Surrogate-model predictions

estimated HSE06 predicts that Li on Zn's site next to Zr on Zn's site in zinc-blende ZnSe (F-43m) has a complex binding energy ((Li_{Zn}-Zr_{Zn})⁰ from Li_{Zn}⁻¹ + Zr_{Zn}⁺¹, isolated defects minus complex) of 0.44 eV.
ML-HSE06 gives Ca_{Si}–N_{i} in α-quartz silica (No. 154) (remark: shallow levels aren't counted) a (+2/+3) level's depth below the conduction band minimum of 7.52 eV.
ML-estimated r²SCAN gives Se diffusing interstitially in monoclinic zirconia (No. 14) (charge state -2) a migration barrier of 2.01 eV.
ML-HSE06 gives substitutional In paired with vanadium at an interstitial site in diamond cubic silicon a complex binding energy (n-type limit, EF = Ec, isolated defects minus complex) of 0.53 eV.
ML-estimated HSE06 gives Se_{C}–C_{i} in cubic carbon (No. 227) a complex binding energy (p-type limit, EF = Ev, isolated defects minus complex) of 0.04 eV.
ML-estimated HSE06 predicts that Hf_{Ga}–Sr_{In} in monoclinic IGZO (No. 10) (compositionally ordered alloy) has a complex binding energy ((Hf_{Ga}-Sr_{In})⁰ from Hf_{Ga}⁺¹ + Sr_{In}⁻¹, isolated defects minus complex) of 0.4 eV.
ML-estimated r²SCAN gives Sb migration by the interstitial mechanism in Al2O3 (R-3c) (corundum, charge 0) a migration barrier of 1.56 eV.
surrogate HSE06 predicts that diffusion of the Ba_{C}-V_{C} complex in 3C-silicon carbide (No. 216) (charge state +2) has a migration barrier of 5.84 eV.